- amorphous Ti2Y2O7 on GaN: ML-r²SCAN with hybrid band edges (remark: a learned potential made the glass; this method failed a lab check) conduction-band offset ΔEc (Ti2Y2O7 relative to GaN) 1.06 eV
- A15 W, dilute limit of Ti doping: ML-r2SCAN E_sol relative to the pure solute element -0.39 eV
- Sc3CoC4/6H-SiC (0001): ML-r2SCAN interface energy E_int 1.49 J/m^2
- SrSnO3–NaSbO3 heterointerface on BiLuO3(001): an ML model of a dielectric-dependent hybrid+SOC (remark: this method failed a lab check) conduction-band edge of NaSbO3 above that of SrSnO3 -1.48 eV